CuMnAs(001) [P4/nmm]/SrN₂O₆(100) [Pa-3] interface by ML-r2SCAN+rVV10 with HSE06 band edges (remark: this method failed a lab check) => hole barrier 4.96 eV
InRu₄Sc₃ in R3m by ML-r2SCAN => lead of parallel spins over the best other order 0 meV per magnetic atom